Machine-learning estimates, not calculations

compound  space group  system  method  remark  result
wurtzite AlN  -  O on the N sublattice in the first coordination shell of In at a site normally held by Al  estimated HSE06  -  binding energy (positive if they attract) (In_Al(0) + O_N(-1) → In_Al–O_N(-1)) 1.22 eV
β-Ga2O3  -  substitutional yttrium on the gallium sublattice beside an iron atom occupying a gallium site  ML-HSE06  -  stabilization energy of the pair in Fe_Ga(0) + Y_Ga(0) → Fe_Ga–Y_Ga(0) 0.06 eV
silicon  -  nearest-neighbor pair of a Fe_i interstitial and N at a Si site  estimated HSE06  -  binding energy with pair and constituents neutral 1.31 eV
α-Al2O3  -  Ge on Al's site next to Na on Al's site  surrogate HSE06  -  binding energy for all-neutral constituents 5.57 eV
cubic GaAs  -  In_Ga-Mn_i pair  ML-estimated HSE06  -  binding energy associated with In_Ga(0) + Mn_i(0) → In_Ga–Mn_i(0) 0.07 eV
bixbyite In2O3  -  P on O's site next to Zn on In's site  ML-estimated HSE06  -  association energy for P_O(+5) + Zn_In(-1) → P_O–Zn_In(+4) 3.33 eV
wurtzite GaN  -  nearest-neighbour configuration of a single Mn atom replacing Ga and Ni at an interstitial site  ML-HSE06  -  binding energy with pair and constituents neutral 1.57 eV
hexagonal La2O3  -  first-neighbour pair formed by one Sn atom in place of a host La atom and a single Ga atom replacing O  ML-estimated HSE06  -  binding energy with pair and constituents neutral 2.81 eV
alpha-quartz SiO2  -  interstitial H beside substitutional Ga on the Si sublattice  ML-estimated HSE06  shallow levels aren't counted  0/-2 level relative to the VBM 6.44 eV
4H-SiC  -  F on C's site next to O on C's site  estimated HSE06  shallow levels aren't counted  (0/-1) level measured from the valence band maximum 2.87 eV
HfZrO4  Pc  1NN complex of Fe at an interstitial site with Na substituting for Zr, an ordered alloy  surrogate HSE06  -  binding energy (positive if they attract) (Na_Zr(-3) + Fe_i(+3) → Na_Zr–Fe_i(0)) 2.6 eV
cuprite Cu2O  -  mobile interstitial W in charge state +3  ML-estimated HSE06  -  migration barrier 1.12 eV